Estimates, from a fitted model

# ML-estimated atomic volume Ω [Å³]; ML-estimated total thermal conductivity [W/(m K)]
B2Te4O11: 13.6 2.19
Sr5Si2SO12: 14.7 1.45
AlVTe2S8: 24 1.25
Pd2ScSi: 15.4 12.0
H6C6OBr2: 12.5 1.79
AlMn0.62Co0.38I4: 37 0.80
Ba2NO3P: 16.2 1.69
P21/c LaV4H4NO8F8: 11.9 1.31
SnS6Au2W6N4: 15.8 5.9
MnCoRb2F7: 15.1 1.72
CrPbSO5F: 12.8 1.52
Na2Ni4Te6S2O23: 13.5 1.63
Bi3Ni18AsO16: 11.0 10.5
CsErV2H2CO7: 13.4 1.91
GaMgS2: 20 5.5
Ba2Na0.95K0.05Cu3S5: 21 0.73
ErRbTe2: 36 1.59
ZnCrSi: 13.7 8.1
MnAl2C4Cl7O4: 23 2.07
EuRbGeSe4: 30 0.89
FeAgRb2F6: 16.2 1.32
Cs3LaH6: 25 1.42
Sc2C3N6: 13.8 8.0
BiPtHf: 21 4.65
Ho2Zn1.25Mg0.75O5: 12.5 3.10
TmCuNd5O10: 14.0 2.07
CuLaSrS3: 23 1.30
SrPH4O5F: 10.6 0.98
In6Al6Tb: 22 29.5
Tl4C9Se9: 23 1.23
Cm B3Be4O10Yb: 9.3 7.9
P21 NaLiF4S2N2O6: 13.7 1.17